Machine-learning estimates, not calculations

We ran estimated HSE on the complex formed by an antimony-for-boron substitution and interstitial hydrogen in h-BN (remark: shallow levels aren't counted) and found that its trap level Et − Ev (+3/+1) is 0.32 eV.